Surrogate-model predictions

Compound; Functional; Remark; Work of separation [J/m²]
Im-3m Ra(100) on F-43m ZnS(110); ML-r²SCAN+rVV10; this method failed a lab check: work of separation; 0.7